ML estimates for possibly hypothetical materials

ML-r2SCAN meta-GGA predicts that Sr4Ga2Ge5 (strontium gallium germanide) [#10] has a plasma frequency of 3.09 eV.

ML-r²SCAN+rVV10 with HSE06 band edges gives an InSe(0001) (P63/mmc)/InN(10-10) (P63mc) heterostructure a valence offset (film less substrate) of -0.02 eV.

ML-r²SCAN with HSE06 band edges gives a vacancy on the Ti sublattice in PbTiO3 (lead titanium oxide) [#99] (remark: further charges may be stable) a transition level above valence band (0/-1) of 0.41 eV.

ML-r2SCAN meta-GGA predicts that Te59Ge18Si18S5 glass (remark: a learned potential made the glass) has a static dielectric constant of 15.0.

ML-r2SCAN meta-GGA gives Ta2ZnN (tantalum zinc nitride) [#194] a bulk modulus of 216 GPa.

ML-r²SCAN+rVV10 gives amorphous Si63Sr37 oxynitride with 42% N (remark: a learned potential made the glass) a Young's modulus of 92 GPa.

ML-r²SCAN+U predicts that La2CeNiO6 (lanthanum cerium nickel oxide) [#123] has a hole mass of 1.01 m_e.

ML-r²SCAN+D4 predicts that Zr3Ti15Ga12N2 (zirconium titanium gallium nitride) [#121] has a bulk modulus of 134 GPa.

ML-HSE06 + SOC predicts that the interface of GaAs0.8125P0.1875 with InAs, strained to In0.125Ga0.875As (001) (remark: this method failed a lab check) has an electron barrier from the first layer into the second of -0.64 eV.

ML-HSE06 hybrid DFT gives a vacancy on the S sublattice in CaYAgS3 (calcium yttrium silver sulfide) [#12] (remark: further charges may be stable) a transition level above valence band (0/-1) of 1.77 eV.

ML-HSE06 hybrid DFT predicts that KBaBiWO6 [R3] has an estimated band gap of 3.20 eV.

ML-HSE06 hybrid DFT gives Te74S26 glass (remark: a learned potential made the glass) an estimated gap without tail states of 1.24 eV.